Values estimated by a neural network for possibly hypothetical materials:

compound & space group & system & theory & remark & result \\
\hline
cubic Ga$_{4}$SbAs$_{3}$ & P$\bar{4}$3m, no. 215 & - & ML-r2SCAN+rVV10 and HSE06 & - & low-frequency dielectric constant 13.8 \\
a-Sb$_{38}$As$_{5}$Ga$_{6}$Se$_{51}$ & - & - & ML-r2SCAN+rVV10 & a learned potential made the glass & Young's modulus of elasticity 22.4 GPa \\
monoclinic Pt$_{3}$RhSb$_{8}$ & P2/m, no. 10 & (110) face & ML-r2SCAN+rVV10 & - & work function Φ 4.78 eV \\
orthorhombic Sn$_{2}$BaP$_{2}$ & Pbam, no. 55 & Ba and Sn on each other's sites, charge: 0 & ML-r²SCAN & - & antisite pair formation energy (nearby sites) 2.19 eV \\
tetragonal PtRh$_{9}$Mn$_{2}$ & P4/mmm, no. 123 & - & ML-r²SCAN & - & predicted bandgap 0.00 eV \\
tetragonal OsLa$_{4}$ & I4$_{1}$/amd, no. 141 & - & ML-r²SCAN & - & predicted bandgap 0.00 eV \\
In$_{0.3125}$Ga$_{0.6875}$As$_{0.75}$P$_{0.25}$/In$_{0.1875}$Al$_{0.8125}$As$_{0.1875}$P$_{0.8125}$ heterojunction (substrate: GaAs(001)) & - & - & ML-HSE06+SOC & this method failed a lab check & valence-band offset (In$_{0.3125}$Ga$_{0.6875}$As$_{0.75}$P$_{0.25}$ minus In$_{0.1875}$Al$_{0.8125}$As$_{0.1875}$P$_{0.8125}$) 0.76 eV \\
Pm-3m KMgF3(110) on Fd-3m C(110), fit 2 & - & - & ML-r2SCAN+rVV10 with HSE06 band edges & - & valence-band offset (KMgF$_{3}$ minus C) -4.21 eV \\